ZnHf2O5 in Cmc21; ML-DFT (r2SCAN); average electron effective mass 0.48 m_e
YTi3N5 in Cm; ML-DFT (r2SCAN); average electron effective mass 0.84 m_e
(OH4)2PdCl6 in Fm-3m; ML-r2SCAN+rVV10; average electron effective mass 0.62 m_e
Cd3(BO3)2 in R-3c; ML-DFT (r2SCAN); average electron effective mass 0.38 m_e
CoF3 in C2/c; ML-r2SCAN+U; average electron effective mass 22.1 m_e
PtH2Br4 in P-1; ML-r2SCAN+rVV10; average electron effective mass 0.93 m_e
C16H12CdF10O6 in P-1; ML-r2SCAN+rVV10; average electron effective mass 6.8 m_e
AlAsSe3 in P21; ML-r2SCAN+rVV10; average electron effective mass 0.60 m_e
K2UO2Se2 in C2/m; ML-r2SCAN+rVV10; average electron effective mass 9.6 m_e
LaVSi3Pd2O12 in P-1; ML-DFT (r2SCAN); average electron effective mass 7.9 m_e
Sc4Cr5MoO24 in P1; ML-r2SCAN+rVV10; average electron effective mass 5.2 m_e
Ca2CdMoO6 in C2/m; ML-DFT (r2SCAN); average electron effective mass 1.75 m_e